Machine-learning estimates, not calculations

ML-HSE06 gives the -2 state of Sr_Zn with a neighbouring V_Zn in ZnS in F-43m (zinc-blende) a rate-limiting migration barrier of 1.87 eV. surrogate HSE06 gives interstitially diffusing Si, q = 0 in β-Ga2O3 a migration barrier of 0.51 eV. ML-HSE06 predicts that the Hf interstitial with charge +2 in CaF2 in Fm-3m (fluorite-type) has an activation energy for migration of 2.12 eV. ML-r2SCAN predicts that Cu_C bound to a nearest-neighbour C vacancy in TaC (rock-salt) has a migration barrier of 3.89 eV.